Task: estimate the ML-r2SCAN result for amorphous ZrO2 with a crystalline MgC metal gate, with 7 O/nm² at the interface (remark: a learned potential made the glass; this method failed a lab check).
Answer: effective work function 3.68 eV

Task: estimate the ML-r2SCAN result for Os3Ti on amorphous Al2O3 with 4.5 O/nm² between them (remark: a learned potential made the glass; this method failed a lab check).
Answer: effective work function 4.77 eV

Task: estimate the ML-r2SCAN result for amorphous Al2O3 with a crystalline CaScN2 metal gate (remark: a learned potential made the glass; this method failed a lab check).
Answer: effective work function 3.61 eV

Q: What does ML-r2SCAN give for amorphous Al2O3 with a Pt3Sb metal gate (remark: a learned potential made the glass; this method failed a lab check)?
A: The effective work function is 4.98 eV.

Q: What does ML-r2SCAN give for crystalline NbN on amorphous HfO2 (remark: a learned potential made the glass; this method failed a lab check)?
A: The effective work function is 3.64 eV.

Q: What does ML-r2SCAN give for amorphous Al2O3 with a crystalline Ti3HfN4 metal gate (remark: a learned potential made the glass; this method failed a lab check)?
A: The effective work function is 3.27 eV.

Task: estimate the ML-r2SCAN result for crystalline Ru3W on amorphous Al2O3 (remark: a learned potential made the glass; this method failed a lab check).
Answer: effective work function 4.64 eV

Task: estimate the ML-r2SCAN result for amorphous SiO2 with a V3Ru metal gate (remark: a learned potential made the glass; this method failed a lab check).
Answer: effective work function 4.02 eV

Q: What does ML-r2SCAN give for amorphous HfO2 with a largely disordered ThZr metal gate (remark: a learned potential made the glass; this method failed a lab check)?
A: The effective work function is 3.44 eV.

Task: estimate the ML-r2SCAN result for amorphous HfO2 with a crystalline Nb3ScN4 metal gate (remark: a learned potential made the glass; this method failed a lab check).
Answer: effective work function 3.61 eV

Q: What does ML-r2SCAN give for Ca3Ir on amorphous SiO2 (remark: a learned potential made the glass; this method failed a lab check)?
A: The effective work function is 2.98 eV.

Q: What does ML-r2SCAN give for amorphous HfSiO4 with an In3Mg metal gate (remark: a learned potential made the glass; this method failed a lab check)?
A: The effective work function is 3.85 eV.